ML-r²SCAN predicts that the La-Ni-Zn-Sn compound LaNi4ZnSn2 (Pma2) has a reflectance (650 nm) of 56 %.
ML-r²SCAN+rVV10 predicts that rubidium cerium tin sulfide (Rb3Ce2SnS6) (C2/m) has a reflectance (650 nm) of 18 %.
ML-r²SCAN gives Ga3SnPd6Rh2 (P4mm) a reflectance (650 nm) of 59 %.
ML-r²SCAN predicts that Y5AuAl4 (P4/mmm) has a reflectance (650 nm) of 60 %.
ML-r²SCAN gives ScNiPtRh4 (C2/m) a reflectance (650 nm) of 71 %.
ML-r²SCAN predicts that the La-Ti-Sn compound La2TiSn2 (C2/m) has a reflectance (650 nm) of 48 %.
ML-r²SCAN predicts that MgCu7 (Fm-3m) has a reflectance (650 nm) of 82 %.
ML-r²SCAN predicts that Ag3CuGaRh2Sn2 (Amm2) has a reflectance (650 nm) of 57 %.